Values estimated by a neural network for materials that may not exist:

Compound & Method & Remark & Valence band offset E$_v$(first layer) − E$_v$(second layer) [eV] \\
\hline
PbZr$_{0.25}$Hf$_{0.75}$O$_3$–Sr$_{0.5}$Pb$_{0.5}$SnO$_3$ heterointerface, (001) orientation, at the in-plane lattice constant of BiScO$_3$ & an ML model of a dielectric-dependent hybrid + SOC & this method failed a lab check & 0.35 \\
β-Al1.25In0.25Ga0.5O3/β-Al0.25Ga1.75O3 on β-Ga2O3(001) & an ML model of a dielectric-dependent hybrid + SOC & this method failed a lab check & -0.22 \\
PbSnO$_3$–KNbO$_3$ heterointerface, (001) orientation, at the in-plane lattice constant of La$_{0.5}$Y$_{0.5}$ScO$_3$ & an ML model of a dielectric-dependent hybrid + SOC & this method failed a lab check & 0.36 \\
Y$_{0.5}$Bi$_{0.5}$Ga$_{0.25}$Lu$_{0.75}$O$_3$–CaZrO$_3$ heterointerface, (001) orientation, at the in-plane lattice constant of SrTiO$_3$ & an ML model of a dielectric-dependent hybrid + SOC & this method failed a lab check & 1.57 \\
K$_{0.5}$Na$_{0.5}$NbO$_3$–K$_{0.5}$Ag$_{0.5}$Ta$_{0.25}$Nb$_{0.75}$O$_3$ heterointerface, (001) orientation, at the in-plane lattice constant of SrTiO$_3$ & an ML model of a dielectric-dependent hybrid + SOC & this method failed a lab check & -0.44 \\
β-In$_{0.5}$Ga$_{1.5}$O$_3$–β-Al$_{0.25}$Ga$_{1.75}$O$_3$ heterointerface, (010) orientation, at the in-plane lattice constant of β-Al$_{0.75}$Ga$_{1.25}$O$_3$ & an ML model of a dielectric-dependent hybrid + SOC & this method failed a lab check & 0.07 \\
YInO$_3$–LaGa$_{0.5}$Sc$_{0.5}$O$_3$ heterointerface, (001) orientation, at the in-plane lattice constant of PrScO$_3$ & an ML model of a dielectric-dependent hybrid + SOC & this method failed a lab check & 0.20 \\
SrHfO$_3$–LaScO$_3$ heterointerface, (001) orientation, at the in-plane lattice constant of BiScO$_3$ & an ML model of a dielectric-dependent hybrid + SOC & this method failed a lab check & -0.53 \\
SrZrO$_3$–PbZr$_{0.75}$Ti$_{0.25}$O$_3$ heterointerface, (001) orientation, at the in-plane lattice constant of YScO$_3$ & an ML model of a dielectric-dependent hybrid + SOC & this method failed a lab check & -1.35 \\
β-Al$_{1.5}$Ga$_{0.5}$O$_3$–β-AlIn$_{0.25}$Ga$_{0.75}$O$_3$ heterointerface, ($\bar{2}$01) orientation, at the in-plane lattice constant of β-Al$_{0.5}$Ga$_{1.5}$O$_3$ & an ML model of a dielectric-dependent hybrid + SOC & this method failed a lab check & -0.37 \\
β-In$_{0.5}$Ga$_{1.5}$O$_3$–β-Al$_{1.25}$In$_{0.5}$Ga$_{0.25}$O$_3$ heterointerface, ($\bar{2}$01) orientation, at the in-plane lattice constant of β-Al$_{0.25}$In$_{0.5}$Ga$_{1.25}$O$_3$ & an ML model of a dielectric-dependent hybrid + SOC & this method failed a lab check & 0.26 \\
β-Al$_{0.5}$In$_{0.25}$Ga$_{1.25}$O$_3$–β-Al$_{1.5}$In$_{0.5}$O$_3$ heterointerface, (001) orientation, at the in-plane lattice constant of β-Ga$_2$O$_3$ & an ML model of a dielectric-dependent hybrid + SOC & this method failed a lab check & 0.34 \\
PbZr$_{0.75}$Ge$_{0.25}$O$_3$–La$_{0.5}$Y$_{0.5}$ScO$_3$ heterointerface, (001) orientation, at the in-plane lattice constant of Ba$_{0.5}$Sr$_{0.5}$HfO$_3$ & an ML model of a dielectric-dependent hybrid + SOC & this method failed a lab check & 0.71 \\
SrTiO$_3$–Ba$_{0.5}$Sr$_{0.5}$HfO$_3$ heterointerface, (001) orientation, at the in-plane lattice constant of SrZrO$_3$ & an ML model of a dielectric-dependent hybrid + SOC & this method failed a lab check & 0.92 \\
β-Al$_{1.25}$Ga$_{0.75}$O$_3$–β-Al$_{0.5}$Ga$_{1.5}$O$_3$ heterointerface, ($\bar{2}$01) orientation, at the in-plane lattice constant of β-Al$_{0.75}$Ga$_{1.25}$O$_3$ & an ML model of a dielectric-dependent hybrid + SOC & this method failed a lab check & -0.26 \\
β-Al$_{0.75}$Ga$_{1.25}$O$_3$–β-Al$_{0.75}$In$_{0.5}$Ga$_{0.75}$O$_3$ heterointerface, (010) orientation, at the in-plane lattice constant of β-Al$_{0.75}$In$_{0.5}$Ga$_{0.75}$O$_3$ & an ML model of a dielectric-dependent hybrid + SOC & this method failed a lab check & 0.04 \\
KNbO$_3$–Sr$_{0.5}$Pb$_{0.5}$TiO$_3$ heterointerface, (001) orientation, at the in-plane lattice constant of SrSn$_{0.5}$Ti$_{0.5}$O$_3$ & an ML model of a dielectric-dependent hybrid + SOC & this method failed a lab check & -0.88 \\
β-Al1.5Ga0.5O3/β-Al0.5In0.25Ga1.25O3 on β-Ga2O3(−201) & an ML model of a dielectric-dependent hybrid + SOC & this method failed a lab check & -0.51 \\
β-Al1.5In0.25Ga0.25O3/β-Al1.25In0.5Ga0.25O3 on β-In0.25Ga1.75O3(001) & an ML model of a dielectric-dependent hybrid + SOC & this method failed a lab check & -0.12 \\
Ba$_{0.5}$Sr$_{0.5}$TiO$_3$–AgTaO$_3$ heterointerface, (001) orientation, at the in-plane lattice constant of SrTiO$_3$ & an ML model of a dielectric-dependent hybrid + SOC & this method failed a lab check & -0.25 \\
K$_{0.5}$Ag$_{0.5}$SbO$_3$–PbTiO$_3$ heterointerface, (001) orientation, at the in-plane lattice constant of KNbO$_3$ & an ML model of a dielectric-dependent hybrid + SOC & this method failed a lab check & -0.70 \\
SrTiO3/LaAl0.5Sc0.5O3 on Ca0.5Pb0.5Zr0.5Ge0.5O3(001) & an ML model of a dielectric-dependent hybrid + SOC & this method failed a lab check & 0.35 \\
PbZr$_{0.25}$Ti$_{0.75}$O$_3$–BaZr$_{0.75}$Sn$_{0.25}$O$_3$ heterointerface, (001) orientation, at the in-plane lattice constant of Ba$_{0.5}$Sr$_{0.5}$Zr$_{0.75}$Hf$_{0.25}$O$_3$ & an ML model of a dielectric-dependent hybrid + SOC & this method failed a lab check & 1.24 \\
β-Al$_{0.5}$In$_{0.5}$GaO$_3$–β-In$_{0.25}$Ga$_{1.75}$O$_3$ heterointerface, ($\bar{2}$01) orientation, at the in-plane lattice constant of β-Al$_{0.75}$In$_{0.5}$Ga$_{0.75}$O$_3$ & an ML model of a dielectric-dependent hybrid + SOC & this method failed a lab check & 0.24 \\
β-Al$_{0.75}$In$_{0.25}$GaO$_3$–β-Al$_{0.75}$In$_{0.5}$Ga$_{0.75}$O$_3$ heterointerface, (010) orientation, at the in-plane lattice constant of β-Ga$_2$O$_3$ & an ML model of a dielectric-dependent hybrid + SOC & this method failed a lab check & -0.03 \\
β-Al$_{0.25}$In$_{0.25}$Ga$_{1.5}$O$_3$–β-AlGaO$_3$ heterointerface, (010) orientation, at the in-plane lattice constant of β-Al$_{0.5}$Ga$_{1.5}$O$_3$ & an ML model of a dielectric-dependent hybrid + SOC & this method failed a lab check & 0.04 \\
BiSc$_{0.5}$Al$_{0.5}$O$_{3}$–Ba$_{0.5}$Ca$_{0.5}$Hf$_{0.25}$Ti$_{0.75}$O$_{3}$ heterointerface, (001) orientation, at the in-plane lattice constant of NaNbO$_{3}$ & an ML model of a dielectric-dependent hybrid + SOC & this method failed a lab check & 0.97 \\
β-Al$_{0.5}$In$_{0.25}$Ga$_{1.25}$O$_3$–β-Al$_{0.75}$Ga$_{1.25}$O$_3$ heterointerface, (001) orientation, at the in-plane lattice constant of β-Al$_{0.5}$Ga$_{1.5}$O$_3$ & an ML model of a dielectric-dependent hybrid + SOC & this method failed a lab check & 0.15 \\
PbZrO3/SrHf0.5Ti0.5O3 on LaSc0.75In0.25O3(001) & an ML model of a dielectric-dependent hybrid + SOC & this method failed a lab check & 0.97 \\
BaSn0.5Ge0.5O3/LaScO3 on BiAl0.5Y0.5O3(001) & an ML model of a dielectric-dependent hybrid + SOC & this method failed a lab check & -0.42 \\
SrHfO3/KNbO3 on SrTiO3(001) & an ML model of a dielectric-dependent hybrid + SOC & this method failed a lab check & -0.25 \\
KNbO$_3$–Sr$_{0.5}$Pb$_{0.5}$TiO$_3$ heterointerface, (001) orientation, at the in-plane lattice constant of LaInO$_3$ & an ML model of a dielectric-dependent hybrid + SOC & this method failed a lab check & -0.52 \\